{"compound": "tetragonal YBiSe2O6F2", "space_group": "P-42m, no. 111", "system": "at 300 K", "method": "ML-r2SCAN", "isotopically pure lattice thermal conductivity [W/(m K)]": 1.2}
{"compound": "BaVS3", "space_group": "Cmc21", "system": "(110) surface", "method": "ML-r²SCAN+rVV10", "surface energy [J/m2]": 0.5}
{"compound": "In0.3125Ga0.6875As0.9375P0.0625–ZnS0.5Se0.375Te0.125 heterointerface (substrate: In0.375Al0.625As(001))", "method": "ML-HSE06 + SOC", "remark": "this method failed a lab check", "hole barrier from the first layer into the second [eV]": 0.7}
{"compound": "InP0.5625Sb0.4375/Cd0.875Mg0.125S0.25Se0.75 on ZnTe(110)", "method": "ML-HSE06 + SOC", "remark": "this method failed a lab check", "electron barrier from the first layer into the second [eV]": -0.1}
{"compound": "(02-21)-oriented rhombohedral LiMgAl9Ni5Pd24 surface", "space_group": "R3m, no. 160", "method": "ML-RPBE", "adsorption energy of N by RPBE [eV]": 0.2}
{"compound": "Sb on InGaP2(001)", "method": "ML-r2SCAN", "interface energy [J/m²]": 0.5}
{"compound": "rhombohedral Ca3EuBi4", "space_group": "R-3m, no. 166", "method": "ML-r²SCAN+rVV10", "plasma frequency [eV]": 3.4}
{"compound": "orthorhombic La3IrO7", "space_group": "Cmcm, no. 63", "method": "ML-r2SCAN", "predicted band gap [eV]": 0.2}
{"compound": "In2S5 in bilayer form", "method": "ML-r²SCAN+rVV10", "remark": "this method failed a lab check", "work of separation [J/m²]": 0.38}
{"compound": "orthorhombic AgGeO3", "space_group": "Pmma, no. 51", "system": "O_i", "method": "ML-r²SCAN with HSE06 band edges", "remark": "further charges may be stable", "transition level above valence band (+1/0) [eV]": 0.9}
{"compound": "β-(AlxIn1−x)2O3 (x = 0.75)–β-(AlxGa1−x)2O3 (x = 0.75) heterointerface (substrate: β-Ga2O3(−201))", "method": "an ML model of a dielectric-dependent hybrid + SOC", "remark": "this method failed a lab check", "hole barrier from the first layer into the second [eV]": 0.3}
{"compound": "46.2Na2O–31.9SnO2–15.1Al2O3–6.7Ga2O3 glass (mol%)", "method": "ML-r2SCAN", "remark": "a learned potential made the glass", "static dielectric constant": 9}